crystal; space group; functional; valence spin splitting [meV]
Bi2PdGeSb2O12; P312; ML-r2SCAN+SOC; 17.2